Machine-learning estimates, not calculations

estimated HSE06 run on zinc-blende InP, Si_P-Zn_In complex finished: binding energy for E_F pinned at the conduction band's bottom = -0.39 eV